Surrogate-model predictions for known or invented materials (not calculations)

[ML-r2SCAN+U] CuGaCrO4 (P4122, tetragonal): distance to the next conduction band of its spin = 0.00 eV
[ML-r2SCAN+U] BaCo2Sn2O7 (C2/m): distance to the next conduction band of its spin = 1.40 eV